Estimated by a model fitted to DFT

N on O's site next to interstitial Mn in Si2N2O (Cmc21) was studied in ML-predicted HSE06, where its binding energy for (N_O-Mn_i)[-1] formed from N_O[-1] + Mn_i[0] (energy cost of separating the pair) equals 0.41 eV.

A Zr_Ga-Ag_Ga pair in zinc-blende GaAs was studied in surrogate HSE06, where its binding energy for (Ag_Ga-Zr_Ga)[0] formed from Ag_Ga[-1] + Zr_Ga[+1] (energy cost of separating the pair) equals 0.36 eV.

A Te_O-C_Al pair in α-Al2O3 (R-3c, No. 167) was studied in surrogate HSE06, where its binding energy for Fermi level at the conduction band minimum (energy cost of separating the pair) equals 3.16 eV.

A S_O-Cl_O pair in wurtzite BeO was studied in surrogate HSE06, where its binding energy for (Cl_O-S_O)[+3] formed from Cl_O[+1] + S_O[+2] (energy cost of separating the pair) equals -0.74 eV.

B on In's site next to interstitial Cu in bixbyite In2O3 (Ia-3) was studied in ML-estimated HSE06, where its binding energy for (B_In-Cu_i)[+3] formed from B_In[+1] + Cu_i[+2] (energy cost of separating the pair) equals 0.92 eV.

A Li_i-O_C pair in cubic diamond (C) was studied in ML-estimated HSE06, where its binding energy for (O_C-Li_i)[+1] formed from O_C[0] + Li_i[+1] (energy cost of separating the pair) equals 2.09 eV.

Pd on Si's site next to interstitial Fe in diamond cubic Si (Fd-3m) was studied in surrogate HSE06, where its binding energy for (Pd_Si-Fe_i)[0] formed from Pd_Si[0] + Fe_i[0] (energy cost of separating the pair) equals 0.98 eV.

Within surrogate HSE06, a pair made of a vanadium interstitial and a C atom occupying a B lattice site in hexagonal BN is found to have a binding energy for (C_B-vanadium_i)[-2] formed from C_B[-1] + vanadium_i[-1] (energy cost of separating the pair) of 2.11 eV.

Within ML-estimated HSE06, Br on Si's site next to N on Si's site in 4H-SiC (P63mc) is found to have a binding energy for (Br_Si-N_Si)[+1] formed from Br_Si[+1] + N_Si[0] (energy cost of separating the pair) of 1.07 eV.

Within ML-estimated HSE06, a Cl_i-Fe_Al pair in wurtzite AlN (P63mc, No. 186) is found to have a binding energy for (Fe_Al-Cl_i)[-1] formed from Fe_Al[0] + Cl_i[-1] (energy cost of separating the pair) of 0.95 eV.

Within ML-HSE06, a Li_i-C_Zn pair in wurtzite ZnO is found to have a binding energy for neutral defects (energy cost of separating the pair) of 0.87 eV.

Within ML-HSE06, As on O's site next to a vacancy of Sn in rutile SnO2 (P42/mnm) is found to have a binding energy for (As_O-V_Sn)[+5] formed from As_O[+5] + V_Sn[0] (energy cost of separating the pair) of 6.72 eV.

Within estimated HSE06, an O_i-Mo_i pair in 2H-MoS2 (P63/mmc, No. 194) is found to have a binding energy for Fermi level in the middle of the gap (energy cost of separating the pair) of 0.3 eV.

Within ML-HSE06, C on In's site next to interstitial P in zinc-blende InP (F-43m) is found to have a binding energy for Fermi level in the middle of the gap (energy cost of separating the pair) of 1.42 eV.

Within ML-predicted HSE06, Be on B's site next to Mn on B's site in cubic BAs (F-43m) is found to have a binding energy for Fermi level in the middle of the gap (energy cost of separating the pair) of 0.07 eV.

As on Si's site next to a vacancy of N in beta-Si3N4 (P63/m) was studied in ML-HSE06, where its binding energy for Fermi level in the middle of the gap (energy cost of separating the pair) equals 2.82 eV.